Estimated by a model fitted to DFT

Calculations on Pnma TiSi(110) on P-3m1 Ba5Ta4O15(0001) with ML-predicted r²SCAN+rVV10 (remark: this method failed a lab check: work of separation) yield an ideal work of separation of 0.99 J m-2.
Calculations on a Co2MnAl(111) [Fm-3m]/Ni2B(101) [I4/mcm] junction with ML-predicted r²SCAN+rVV10 yield an ideal work of separation of 4.57 J m-2.
Calculations on Im-3m V(100) on I4/mmm Gd2BiO2(103) with ML-predicted r²SCAN+rVV10 yield an ideal work of separation of 2.5 J m-2.
With ML-predicted r²SCAN+rVV10, we obtain for a BaPd(010) [Cmcm]/FeAl3Si2(110) [Pbcn] junction an ideal work of separation of 1.62 J m-2.
With ML-predicted r²SCAN+rVV10, we obtain for a Sr3As4(110) [Fdd2]/BaSnO3(100) [Pm-3m] junction an ideal work of separation of 1.53 J m-2.
Calculations on a Gd3NbO7(010) [Cmcm]/Sc4C3(100) [I-43d] junction with ML-predicted r²SCAN+rVV10 yield an ideal work of separation of 2.27 J m-2.
Calculations on Fm-3m Na2O(111) on Fdd2 Au2O3(010) with ML-predicted r²SCAN+rVV10 yield an ideal work of separation of 1.75 J m-2.
With ML-predicted r²SCAN+rVV10, we obtain for a CaTiO3(100) [Pnma]/Nb2O5(001) [C2/c] junction an ideal work of separation of 0.76 J m-2.
Calculations on a Pt2Si3(0001) [P63/mmc]/Ti4O5(001) [I4/m] junction with ML-predicted r²SCAN+rVV10 yield an ideal work of separation of 2.1 J m-2.
With ML-predicted r²SCAN+rVV10, we obtain for a Ba3SnO(111) [Pm-3m]/GaP(111)B [F-43m] junction (remark: this method failed a lab check: work of separation) an ideal work of separation of 2.16 J m-2.
Calculations on Im-3m Cr(100) on P-3m1 Sc2C(01-11) with ML-predicted r²SCAN+rVV10 yield an ideal work of separation of 2.39 J m-2.
Calculations on a Ru2Si(010) [Pnma]/ScB2(10-11) [P6/mmm] junction with ML-predicted r²SCAN+rVV10 yield an ideal work of separation of 4.44 J m-2.